Every entry in this file is a machine-learned estimate of what the listed functional would return, not a calculated or measured result. Some random noise has been added.

What does ML-HSE06 give for the neutral-pair binding energy (positive when the pair is more stable than its separate neutral parts) of a defect pair in SnO2 with a single Bi atom replacing O next to Li at a site normally held by Sn? 7.6 eV.
Next is Pb(111) in contact with Ti-ended Mn5Si3-type Ti5Si3(10-11) across an interface containing 1.17 ML of H (remark: this method has passed no lab check, and failed one on pairs that react), where ML-r2SCAN+rVV10 puts the impurity-modified work of separation at 0.8 J/m².
When the first-neighbour pair formed by As at a site normally held by O and one Fe atom in an interstitial position in rutile SnO2 is treated with ML-HSE06, the pair binding energy (energy of the isolated neutral defects minus that of the neutral pair) is 1.7 eV.
[ML-HSE06] The pair binding strength (energy by which the neutral pair lies below its separate neutral constituents) for the Cd vacancy and Nb on the Cd sublattice side by side in CdTe (F-43m) is 1.52 eV.
In the case of Ni(001)/HfO2(001) (baddeleyite structure) with 9.5 Mg atoms per square nanometre between film and substrate (remark: this method failed a lab check: a work of adhesion's change between two substrates), the relaxed separation energy per unit area from ML-r2SCAN+rVV10 is 1.6 J/m².
With ML-r2SCAN, the dopant segregation energy for an interstitial Cu atom sitting between the amorphous Ga2O3 film and the Si3Ge(001) surface (remark: an idealized interface; a learned potential made the glass) is about -1.0 eV.
The pair stabilization energy (energy saved by combining two neutral defects into a neutral complex) obtained with ML-HSE06 for the Cu interstitial as a nearest neighbour of the Zn interstitial in SiGe is 0.4 eV.
When the nearest-neighbour configuration of substitutional Si on the W site and Li at an interstitial site in bulk 2H-WS2 is treated with ML-HSE06, the complex binding energy (sum of the two neutral formation energies minus that of the neutral pair) is 1.3 eV.
